Neither calculated nor measured, every value below is a machine-learned model's estimate of what the named method would find. Some random noise has been added.

In this work, the E_bind (neutral defects, isolated defects minus complex) for the W–C complex (W(Hf)–C(Hf)) in m-hafnium oxide at the ML-estimated hybrid DFT (HSE06) level is 1.3 eV.
Note on the Cu(001)-on-N-ended tungsten carbide-structured TaN(0001) interface carrying B at a dose of 5.8e14 cm^-2 (remark: this method has passed no lab check, and failed one on pairs that react): interfacial work of separation with ML-estimated r²SCAN+rVV10 is 1.9 J m-2.
Result for the CuAu(101)/4H-structured SiC(10-10) stack with 2.4 atoms/nm² of H between the layers (remark: not checked against measurements), ML-estimated DFT (r2SCAN) level, relaxed work of adhesion: 1.40 J m-2.
The ML-estimated DFT (r2SCAN) result for the separation energy per unit area (after relaxation, impurity kept on the side that minimizes the energy) of In(101) on baddeleyite-structured ZrO2(111) with 9.4 atoms of F per square nanometre trapped beneath the film (remark: not checked against measurements) is about 1.28 J m-2.
The ML-estimated hybrid DFT (HSE06) association energy (positive = bound) for neutral pair from neutral constituents for the Sb_O–S_i pair in anatase (TiO2) is 2.83 eV.
For the binding energy for neutral defects (isolated defects minus complex) of the phosphorus-antimony pair (PGe–SbGe) in zinc-blende SiGe (alloy in an ordered configuration), ML-estimated hybrid DFT (HSE06) yields 0.8 eV.
We report the ML-estimated DFT (r2SCAN) relaxed work of separation (impurity left on the energetically preferred surface) for an overlayer of Pb(111) on MgF2(110) with H at a coverage of 1.07 ML at the buried interface (remark: not checked against measurements) as about 0.03 J m-2.
Note on one S atom in an interstitial position where Hf3Si2 meets Si(111) (remark: an idealized interface): energy of segregation (dopant at the optimal interface site minus dopant in the semiconductor) with ML-estimated DFT (r2SCAN) is about -2.4 eV.
What does ML-estimated hybrid DFT (HSE06) give for the binding energy (energy released when two neutral defects form a neutral pair) of a complex of Bi at a site normally held by Se and Te occupying one Se site at nearest-neighbour separation in 1L MoSe2? -0.1 eV.
The ML-estimated r²SCAN+rVV10 prediction for the work of separation after relaxation of Fe(110) on La-ended La2SiO5(010) with H at a coverage of 1/3 ML between them (remark: this method failed a lab check: a work of adhesion's change between two substrates) is about 1.2 J m-2.
According to ML-estimated DFT (r2SCAN), the dopant segregation energy (best interface site relative to the semiconductor interior, negative if the interface is preferred) for Zr at an interstitial site at an interface site in the Cu (fcc)/Si(111) stack (remark: an idealized interface) equals -1.1 eV.
Note that the ML-estimated hybrid DFT (HSE06) E_b for neutral defects (energy cost of separating the pair) for a pair made of a Nb atom occupying a Sc lattice site and a S atom occupying an O lattice site in C-type scandium oxide is about -0.4 eV.
The association energy (positive means attraction) for neutral defects that ML-estimated hybrid DFT (HSE06) assigns to Sc on Ga's site next to interstitial Ni in zinc-blende GaP (F-43m) is about 0.75 eV.
Applied to a layer of Cr(110) on a substrate of rutile-structured GeO2(110) with F at a coverage of 0.83 ML sandwiched between them (remark: not checked against measurements), ML-estimated DFT (r2SCAN) gives the separation energy per unit area (after relaxation, impurity kept on the side that minimizes the energy) as 0.1 J m-2.
In ML-estimated DFT (r2SCAN), the best-site segregation energy (interface minus semiconductor interior) associated with an interstitial Na atom at the boundary between SiGe(100) and a film of HfSi2 (remark: an idealized interface) is -1.5 eV.
For the E_bind (> 0 is attractive) for neutral defects of Zn on Si's site next to interstitial Sc in zinc-blende SiGe (F-43m, an ordered alloy), ML-estimated hybrid DFT (HSE06) yields about 2.28 eV.
As for the Ga(010)-on-Sr-ended SrVO3(001) interface carrying C at 0.62 monolayer coverage (remark: not checked against measurements), the work of adhesion (energy per area to part the interface into relaxed surfaces, leaving the impurity where the energy is lower) with ML-estimated DFT (r2SCAN) comes out at 0.6 J m-2.
